crystal & space group & case & theory & remark & transition level above valence band (+1/0) [eV] \\
\hline
Bi₂SiSe₄ & R3̄m & vacant bismuth site & ML-HSE06 & further charges may be stable & 0.2 \\